| compound | symmetry | method | rms Fermi velocity [×10⁵ m/s] |
|---|---|---|---|
| La2PPd2Pt4 | I4/mmm | ML-r²SCAN | 5.31 |
| LuFe14Ge2F6 | P-3m1 | ML-r²SCAN | 2.44 |
| AlTi63 | Fmm2 | ML-r²SCAN | 1.79 |
| Mg3Zr2 | I4/mmm | ML-r²SCAN | 4.61 |
| Ba2CaAs6 | I4/mmm | ML-r2SCAN+rVV10 | 6.41 |
| GeIr4La2Sb3 | P-4m2 | ML-r²SCAN | 4.22 |
| Al4BaIn3 | P4/mmm | ML-r²SCAN | 9.2 |
| Co2In5La | Immm | ML-r²SCAN | 3.46 |
| CaMg3Ni4 | P4/mmm | ML-r²SCAN | 5.96 |
| AgAl2MnZn4 | R-3m | ML-r²SCAN | 7.85 |
| Ag2Ba12CuRu3 | Fmm2 | ML-r2SCAN+rVV10 | 2.23 |
| CaInZn4 | F-43m | ML-r²SCAN | 9.6 |
| Hf3Ir6Sc8 | Immm | ML-r²SCAN | 2.53 |
| Au2CHo8 | R3m | ML-r²SCAN | 1.63 |
| Ge3InNi6Th | P-6m2 | ML-r²SCAN | 3.09 |
| Rh2S3Sn | P-3m1 | ML-r²SCAN | 3.02 |
| Au4Sc3Sn2 | P-62m | ML-r²SCAN | 4.77 |
| InNSc2 | R-3m | ML-r²SCAN | 4.89 |
| Fe6Ga5Nb10Zn3 | R-3m | ML-r²SCAN | 1.87 |
| GaSn3Zr2 | Amm2 | ML-r²SCAN | 6.03 |
| Mg2SiSnSr | I4mm | ML-r²SCAN | 5.25 |
| Ba3Pd5PtRh3 | P-3 | ML-r²SCAN | 2.52 |
| BTe2Y5 | Pbam | ML-r2SCAN+rVV10 | 2.28 |
| BaSi3 | Pm-3m | ML-r²SCAN | 7.55 |
| Pt3CrO8 | P63mc | ML-r²SCAN | 0.91 |
| YHfIr2Ga2 | P-3m1 | ML-r²SCAN | 5.67 |
| CaCo3B | I4mm | ML-r²SCAN | 2.37 |
| Ag3Ba6S2V | C2/m | ML-r2SCAN+rVV10 | 1.98 |
| UHf4C5 | R-3m | ML-r²SCAN | 4.01 |
| Ga9Nb6Os4Pt2 | R3m | ML-r²SCAN | 2.61 |
| GaGe4Ru5 | Pmma | ML-r²SCAN | 8.2 |
| In6Ru7V4 | Im-3m | ML-r²SCAN | 2.76 |